Estimated by a model fitted to DFT

Within ML-r²SCAN+rVV10, an oP10-CrB4(100)/orthorhombic ScSi(001) stack is found to have an ideal work of separation (W_sep) of 3.71 J/m^2.

Within ML-r²SCAN+rVV10, a cubic TiIr3(111)/hexagonal Ti3Se4(10-10) stack is found to have an ideal work of separation (W_sep) of 2.34 J/m^2.

a cubic YZn(111)/cubic GaSb(110) stack was studied in ML-r²SCAN+rVV10 (remark: this method failed a lab check: work of separation), where its ideal work of separation (W_sep) equals 2.03 J/m^2.

Within ML-r²SCAN+rVV10, P21212 Pd7Se4(010) on I4/mmm Bi2O2Se(112) (remark: this method failed a lab check: work of separation) is found to have an ideal work of separation (W_sep) of 1.32 J/m^2.

a cubic ScPt(110)/cubic Tl2PtCl6(110) stack was studied in ML-r²SCAN+rVV10 (remark: this method failed a lab check: work of separation), where its ideal work of separation (W_sep) equals 1.73 J/m^2.

a hexagonal AuSn(10-11)/cubic HfN(100) stack was studied in ML-r²SCAN+rVV10, where its ideal work of separation (W_sep) equals 1.97 J/m^2.

a rhombohedral LaAlO3(10-11)/trigonal La2O3(0001) stack was studied in ML-r²SCAN+rVV10, where its ideal work of separation (W_sep) equals 1.07 J/m^2.

Within ML-r²SCAN+rVV10, I-4 Zr3Te(100) on Pm-3m LuMg(100) is found to have an ideal work of separation (W_sep) of 2.47 J/m^2.

P-3m1 CaMg2Bi2(0001) on P42/mnm CoF2(101) was studied in ML-r²SCAN+rVV10, where its ideal work of separation (W_sep) equals 0.88 J/m^2.

Cmce P(010) on P-3m1 Sm2O2S(0001) was studied in ML-r²SCAN+rVV10, where its ideal work of separation (W_sep) equals 0.35 J/m^2.

an orthorhombic V2B3(010)/rhombohedral BaTiO3(11-20) stack was studied in ML-r²SCAN+rVV10 (remark: this method failed a lab check: work of separation), where its ideal work of separation (W_sep) equals 1.91 J/m^2.

Pm-3m FeRh(110) on P3121 AlAsO4(01-12) was studied in ML-r²SCAN+rVV10 (remark: this method failed a lab check: work of separation), where its ideal work of separation (W_sep) equals 1.91 J/m^2.